A fitted model's guesses for materials that may not exist.

Q: What does ML-r2SCAN give for Sc2Ti2CuRh (Pm-3n)?
A: The transverse sound velocity is 2.82 km s⁻¹.

Task: estimate the ML-r2SCAN result for Ni8Sn2Pt3Au (Cc).
Answer: transverse sound velocity 2.25 km s⁻¹

Q: What does ML-r2SCAN give for Y3CrGa5 (P-62m)?
A: The transverse sound velocity is 3.09 km s⁻¹.

Task: estimate the ML-r2SCAN result for KHTeOBr4 (P21).
Answer: transverse sound velocity 1.28 km s⁻¹

Task: estimate the ML-r2SCAN result for Te6P3Po2S (C2/m).
Answer: transverse sound velocity 1.28 km s⁻¹

Task: estimate the ML-r2SCAN result for H4SnO4 (Pnma).
Answer: transverse sound velocity 2.71 km s⁻¹

Task: estimate the ML-r2SCAN result for Ca8V3Sn4Ge2Mo3 (P3).
Answer: transverse sound velocity 2.64 km s⁻¹

Q: What does ML-r2SCAN give for Nb6AuSn (Pm-3)?
A: The transverse sound velocity is 2.27 km s⁻¹.

Q: What does ML-r2SCAN give for LaScSb2 (R-3m)?
A: The transverse sound velocity is 2.45 km s⁻¹.

Q: What does ML-r2SCAN give for La3Mg3IrRh2 (P-62m)?
A: The transverse sound velocity is 1.94 km s⁻¹.

Q: What does ML-r2SCAN give for RhNiZn11 (C2/m)?
A: The transverse sound velocity is 2.43 km s⁻¹.

Q: What does ML-r²SCAN+rVV10 give for AgSi2Tb3 (P321)?
A: The transverse sound velocity is 2.35 km s⁻¹.

Q: What does ML-r2SCAN give for La2Pd4RuSi3 (P4mm)?
A: The transverse sound velocity is 2.46 km s⁻¹.

Q: What does ML-r²SCAN+rVV10 give for ordered Mg0.75Cd0.25Te (P-43m)?
A: The transverse sound velocity is 1.75 km s⁻¹.

Task: estimate the ML-r2SCAN result for Mg3Sc14In13Ga7Mo7 (R3m).
Answer: transverse sound velocity 2.77 km s⁻¹

Q: What does ML-r2SCAN give for CdAu2O4 (I41/amd)?
A: The transverse sound velocity is 1.51 km s⁻¹.

Task: estimate the ML-r²SCAN+U result for ErGaO4 (I4122).
Answer: transverse sound velocity 3.02 km s⁻¹

Q: What does ML-r2SCAN give for Sr2AuGe (Amm2)?
A: The transverse sound velocity is 1.82 km s⁻¹.

Task: estimate the ML-r2SCAN result for YSiAg2Ge2S7 (P2/m).
Answer: transverse sound velocity 2.08 km s⁻¹

Q: What does ML-r2SCAN give for Zn3Au2Ga2 (R-3m)?
A: The transverse sound velocity is 1.25 km s⁻¹.

Q: What does ML-r2SCAN give for K2UAs2O9 (Pmmn)?
A: The transverse sound velocity is 2.09 km s⁻¹.

Task: estimate the ML-r²SCAN+U result for SrIrSn(PO4)3 (R-3).
Answer: transverse sound velocity 3.09 km s⁻¹

Q: What does ML-r2SCAN give for MgTa12CrCo5P5 (P21/m)?
A: The transverse sound velocity is 2.95 km s⁻¹.

Task: estimate the ML-r2SCAN result for Y8Ni3S5N4 (Cm).
Answer: transverse sound velocity 3.52 km s⁻¹

Q: What does ML-r²SCAN+rVV10 give for Cs3In3Te8 (Pnma)?
A: The transverse sound velocity is 1.38 km s⁻¹.

Task: estimate the ML-r2SCAN result for PtBGe (P42/mmc).
Answer: transverse sound velocity 1.92 km s⁻¹

Q: What does ML-r2SCAN give for Ba6Mg3Ga18Sn7Ru6 (P3m1)?
A: The transverse sound velocity is 2.39 km s⁻¹.

Task: estimate the ML-r2SCAN result for TbCuGe (P63mc).
Answer: transverse sound velocity 2.63 km s⁻¹

Q: What does ML-r2SCAN give for SrMg3Pd2 (P6/mmm)?
A: The transverse sound velocity is 2.34 km s⁻¹.

Task: estimate the ML-r²SCAN+rVV10 result for LaScAs (I4/m).
Answer: transverse sound velocity 2.54 km s⁻¹

Q: What does ML-r²SCAN+rVV10 give for Sr6La4Sb2AsS4 (C2)?
A: The transverse sound velocity is 2.55 km s⁻¹.

Task: estimate the ML-r2SCAN result for Sc2Mo (P4/nmm).
Answer: transverse sound velocity 3.11 km s⁻¹